Estimates, from a fitted model

For each compound: ML-estimated linear thermal expansion coefficient [10⁻⁶/K]; ML-estimated room-temperature thermal conductivity [W m⁻¹ K⁻¹]; ML-estimated atomic volume [Å³ per atom]
Sr$_2$NiN$_2$ is 17, 3.8, 18.40
CaCo2As4O13 is 10, 3.0, 12.17
Sm2Cr4O15 is 11, 2.2, 14.85
Mg$_3$Nb$_6$C$_5$ is 8.0, 23, 13.56
K$_{0.99}$Na$_{0.01}$AlSiO$_4$ is 12, 2.8, 14.38
Ru$_3$TiO$_8$ is 6.5, 12, 10.55
Cs2NiH4Cl4O2 is 27, 0.8, 19.51
GeNi₂DyC (Cmcm, No. 63) is 11, 20, 13.60
RbNa$_6$TaO$_6$ is 23, 1.5, 14.72
BaMoF$_6$ (R-3m, #166) is 17, 1.7, 14.93
BaNa$_2$AlF$_7$ is 23, 1.5, 13.40
Fe$_5$HO$_8$ is 10, 6.9, 9.91
Sr3In10.95Sn0.05 is 21, 15, 28.0
RbTePO$_5$ (Pna2$_1$, #33) is 18, 1.3, 15.85
Ir$_2$Ag$_{5.95}$Na$_{0.05}$O$_7$ is 10, 1.7, 13.47
Sr$_{0.99}$Ba$_{0.01}$Al$_2$Si$_2$O$_8$ is 6.1, 2.6, 13.54
Hf$_3$Li$_4$P$_2$ is 14, 9, 16.21
PrBe$_{13}$ is 8, 43, 9.96
CdBiSe (P21/c) is 13, 0.9, 29.1
Na$_3$Sb$_5$O$_{14}$ is 11, 5.1, 12.46
LaTa$_4$Ge$_5$ is 9, 7.8, 18.42
Dy$_2$MnAg$_2$Sn$_3$ is 15, 11, 22.2
CaSi$_2$Pt$_2$ (I4/mmm, #139) is 12, 28, 17.12
VReO is 7.6, 14, 11.46